{"formula": "PbSn3O5", "sg": "#4", "case": "(001) facet", "xc": "ML-r²SCAN+rVV10", "VBM depth below vacuum [eV]": 4.89}
{"formula": "Co5Si3", "sg": "#140", "case": "(112) facet", "xc": "ML-r2SCAN", "workfunction [eV]": 4.66}
{"formula": "Au(001)/GeO2(110) (rutile type) interface", "xc": "ML-r²SCAN+rVV10 with HSE06 band edges", "Schottky barrier Φn [eV]": 0.50}
{"formula": "FrCs2Mg3Cd9As9", "sg": "#14", "case": "T/K = 300", "xc": "ML-r²SCAN+rVV10", "lattice thermal conductivity without isotope scattering [W/(m K)]": 0.62}
{"formula": "Fr9Na3Zr4Cl28", "sg": "#63", "xc": "ML-HSE06", "estimated energy band gap [eV]": 4.72}
{"formula": "Cu(001)/fluorite-type CaF2(110) interface", "xc": "ML-r²SCAN+rVV10", "remark": "this method failed a lab check", "separation work [J/m2]": 0.53}
{"formula": "a-As–Sb–Te–Se (13 at.% As, 15 at.% Sb, 9 at.% Te and 63 at.% Se)", "xc": "an ML model of a learned potential", "mass density ρm [g/cm3]": 4.81}
{"formula": "InP(001)–ScAg interface", "xc": "ML-r2SCAN", "interface energy [J/m2]": -1.23}
{"formula": "Li3VO4", "sg": "#217", "case": "oxygen-site vacancy (v_O), in the growth environment that most promotes this defect", "xc": "ML-r²SCAN with HSE06 band edges", "remark": "further charges may be stable", "formation energy (EF = Eg/2) [eV]": -0.32}
{"formula": "amorphous W–Ta–Y alloy (60 at.% W, 27 at.% Ta and 13 at.% Y)", "xc": "ML-r2SCAN", "remark": "a learned potential made the glass", "formation energy relative to the pure elements [eV/atom]": 0.39}
{"formula": "CsTcZrO6", "sg": "#74", "case": "(112) facet", "xc": "ML-r2SCAN", "surface formation energy [J/m2]": 0.63}
{"formula": "matlockite-type PbBrF", "xc": "ML-r2SCAN", "hole effective mass [mₑ]": 1.35}
{"formula": "BiCuGe2O6", "sg": "#15", "case": "(010) facet, from the bulk band edges", "xc": "ML-HSE06", "VBM depth below vacuum [eV]": 5.97}
{"formula": "InAs0.375P0.625/InAs0.125P0.875 on GaSb(001)", "xc": "ML-HSE06 + SOC", "remark": "this method failed a lab check", "band offset VBM(InAs0.375P0.625) − VBM(InAs0.125P0.875) [eV]": 0.06}
{"formula": "1L-WS2 in contact with VS2", "xc": "ML-r²SCAN+rVV10 with HSE06 band edges", "remark": "this method failed a lab check", "Schottky barrier Φn [eV]": 1.66}
{"formula": "Na2HgSnTe4", "sg": "#31", "case": "mercury on the sodium site (HgNa), in the growth environment that most promotes this defect", "xc": "ML-r²SCAN+rVV10 with HSE06 band edges", "remark": "further charges may be stable", "formation energy (EF = Eg/2) [eV]": 0.09}
{"formula": "SrCaZnSiAs3", "sg": "C2/c", "case": "Zn vacancy, in the growth that favours it most", "xc": "ML-r²SCAN with HSE06 band edges", "remark": "further charges may be stable", "formation energy (EF = Eg/2) [eV]": 0.84}
{"formula": "1L-SnS2 in contact with Ti2CCl2", "xc": "ML-r²SCAN+rVV10 with HSE06 band edges", "remark": "this method failed a lab check", "Schottky barrier Φn [eV]": 0.25}
{"formula": "amorphous aluminum lanthanum yttrium oxide (Al0.51La0.32Y0.17O1.5)", "xc": "ML-r2SCAN", "remark": "a learned potential made the glass", "dielectric constant κ (static)": 15.7}
{"formula": "Na(110) on NiGe(011) (MnP structure)", "xc": "ML-r²SCAN+rVV10", "remark": "this method failed a lab check", "separation work [J/m2]": 1.45}
{"formula": "PrMoO4Cl", "sg": "#14", "case": "(100) facet", "xc": "ML-r2SCAN", "surface formation energy [J/m2]": 0.37}
{"formula": "Ga5Si6Ge4As6Ru9", "sg": "#71", "case": "(100) facet", "xc": "ML-r²SCAN+rVV10", "workfunction [eV]": 4.78}
{"formula": "YRuRhB2", "sg": "#119", "xc": "ML-r²SCAN, quasi-harmonic to first order", "r2SCAN-calculated average linear thermal expansivity at T = 300 K [×10⁻⁶ K⁻¹]": 6.8}
{"formula": "Sn(100)/wolframite-type ZnWO4(010) interface", "xc": "ML-r²SCAN+rVV10 with HSE06 band edges", "Schottky barrier Φn [eV]": 0.56}